Surrogate-model predictions

## tetragonal Ta₄N₅(100) on a cubic TaN(100) substrate
ML-estimated r2SCAN+rVV10 results
separation work: 2.81 J m-2

## P-3m1 HfTe2(0001) on P-3m1 Ba5Nb4O15(0001)
ML-estimated r2SCAN+rVV10 results
remark: this method failed a lab check: work of separation
separation work: 0.36 J m-2

## tetragonal Mo₅Ge₃(110) on a tetragonal Pt₂Si(101) substrate
ML-estimated r2SCAN+rVV10 results
separation work: 3.26 J m-2

## orthorhombic ZnCl₂(010) on a hexagonal GdInO₃(10-10) substrate
ML-estimated r2SCAN+rVV10 results
separation work: 1.34 J m-2

## Pnma PdSi(101) on Cmcm YGe3(010)
ML-estimated r2SCAN+rVV10 results
separation work: 2.39 J m-2

## P-3m1 Tm2O2S(0001) on R-3 CaSnO3(0001)
ML-estimated r2SCAN+rVV10 results
separation work: 0.72 J m-2

## hexagonal Cd(0001) on a cubic YB₆(110) substrate
ML-estimated r2SCAN+rVV10 results
separation work: 1.31 J m-2

## monoclinic GeS₂(001) on a cubic Na₂O(111) substrate
ML-estimated r2SCAN+rVV10 results
separation work: 0.38 J m-2

## cubic CoSi₂(111) on a tetragonal NiF₂(110) substrate
ML-estimated r2SCAN+rVV10 results
remark: this method failed a lab check: work of separation
separation work: 1 J m-2

## trigonal PtSe₂(0001) on a tetragonal Fe₂B(211) substrate
ML-estimated r2SCAN+rVV10 results
separation work: 1.38 J m-2

## cubic Co₂FeAl(111) on a cubic LaRu₂(111) substrate
ML-estimated r2SCAN+rVV10 results
separation work: 3.41 J m-2

## Fm-3m HfB12(111) on I4/mcm CoSn2(110)
ML-estimated r2SCAN+rVV10 results
separation work: 2.9 J m-2

## cubic TiRe(110) on a tetragonal BaMoO₄(112) substrate
ML-estimated r2SCAN+rVV10 results
remark: this method failed a lab check: work of separation
separation work: 2.07 J m-2

## orthorhombic MoO₃(100) on an orthorhombic BaCu₂S₂(001) substrate
ML-estimated r2SCAN+rVV10 results
separation work: 0.72 J m-2

## Cu(001)/calcite-type CaCO₃(10−14) interface
ML-estimated r2SCAN+rVV10 results
remark: this method failed a lab check: a work of adhesion's change between two substrates
ideal work of separation (W_sep): 0.69 J m-2

## tetragonal Y₂BiO₂(001) on a cubic MnSe(100) substrate
ML-estimated r2SCAN+rVV10 results
remark: this method failed a lab check: work of separation
separation work: 1.83 J m-2

## cubic MnS(100) on an orthorhombic Ba₂ZnSb₂(010) substrate
ML-estimated r2SCAN+rVV10 results
separation work: 0.72 J m-2

## orthorhombic Nb₂C(100) on a tetragonal W₅Si₃(100) substrate
ML-estimated r2SCAN+rVV10 results
separation work: 3.3 J m-2

## cubic SrMnO₃(100) on a trigonal BaZnO₂(01-12) substrate
ML-estimated r2SCAN+rVV10 results
separation work: 1.91 J m-2

## hexagonal Hf(0001) on a rhombohedral Pt₃Te₄(0001) substrate
ML-estimated r2SCAN+rVV10 results
separation work: 2.25 J m-2

## hexagonal TaB₂(10-11) on a cubic Ni₃Ge(110) substrate
ML-estimated r2SCAN+rVV10 results
separation work: 4.36 J m-2

## hexagonal ThNi₂(0001) on a tetragonal Ti₂N(111) substrate
ML-estimated r2SCAN+rVV10 results
separation work: 4.27 J m-2

## tetragonal TiAl₃(001) on a trigonal Sm₂O₂S(01-11) substrate
ML-estimated r2SCAN+rVV10 results
remark: this method failed a lab check: work of separation
separation work: 1.62 J m-2

## P63/mcm Hf5Ge3(10-10) on R-3m KErTe2(10-14)
ML-estimated r2SCAN+rVV10 results
remark: this method failed a lab check: work of separation
separation work: 1.56 J m-2

## orthorhombic HfGe₂(021) on a cubic CuBr(110) substrate
ML-estimated r2SCAN+rVV10 results
remark: this method failed a lab check: work of separation
separation work: 0.73 J m-2

## orthorhombic ScGe₂(010) on a cubic Nb(110) substrate
ML-estimated r2SCAN+rVV10 results
separation work: 4.36 J m-2

## monoclinic HfTe₃(001) on an orthorhombic PdSi(101) substrate
ML-estimated r2SCAN+rVV10 results
separation work: 0.88 J m-2

## Fm-3m PbTe(110) on C2/m CuNbO3(110)
ML-estimated r2SCAN+rVV10 results
separation work: 0.67 J m-2

## La(001)/Si-ended W5Si3-type Mo₅Si₃(110) interface
ML-estimated r2SCAN+rVV10 results
remark: this method has passed no lab check, and failed one on pairs that react
ideal work of separation (W_sep): 2.72 J m-2

## cubic HoTe(100) on a tetragonal TlSe(211) substrate
ML-estimated r2SCAN+rVV10 results
remark: this method failed a lab check: work of separation
separation work: 0.97 J m-2

## cubic SrN₂O₆(110) on an orthorhombic CaTiO₃(100) substrate
ML-estimated r2SCAN+rVV10 results
separation work: 0.63 J m-2

## tetragonal MnGa(001) on a cubic Pt(100) substrate
ML-estimated r2SCAN+rVV10 results
separation work: 6.24 J m-2